Estimates, from a fitted model

For each compound: ML-estimated formation enthalpy [eV/atom]; ML-estimated thermal conductivity [W/(m K)]
K3Cr8Fe5O30: -1.8, 3.08
K(AgO)₂: -0.62, 1.36
Ni₂BrF₇: -1.6, 2.26
Sc₅Pt₂₄: -0.56, 32.3
Te₅S₂: -0.01, 1.38
P₁.₁₂Sb₀.₈₈O₃ [P2₁/c]: -1.9, 2.77
Rh₂N [Pbcn]: 0.13, 20.9
Rb₄O₉: -0.9, 1.17
molybdenum(II) bromide (MoBr₂) [Ibam]: -0.74, 1.76
Al₂Sb: -0.06, 47.6
Fe₃Ir₇MnNi₆: -0.10, 28.5
Zn₀.₆Mg₁.₄Si [Fm-3m]: -0.19, 5.9
HoMn₆V₄IO₁₇: -2.4, 2.24
silver phosphide (Ag₃P): 0.03, 26.3
P6I4O2: -0.46, 2.07
Pb₀.₈₅Sr₀.₁₅Cl₂: -1.5, 0.473
InBSi: 0.08, 22.8
SnN₂O₇: -0.63, 2.45
Sr₃Si₄: -0.47, 4.26
NaMg: 0.02, 62
polytetrafluoroethylene (CF₂): -1.4, 3.53
Ce₆ZnMoO₁₃: -3.3, 1.82
Te₀.₉₈Se₀.₀₂ [P3₁21]: -0.02, 1.68
Cs₃O₂₀: -0.34, 0.95
Eu₄O: -1.3, 1.27
antimony pentabromide (SbBr₅): -0.47, 0.79
Zn₂SO₅: -1.7, 2.44
Ce23Cu7Mg4: -0.13, 3.32
Ag7Te10: -0.06, 6.2
Cr3As: -0.25, 6.4
NbN₀.₅₈₈P₀.₃₉₂ [Fm-3m]: -1.0, 23.7
GaNi2Fe [Fm-3m]: -0.26, 40.4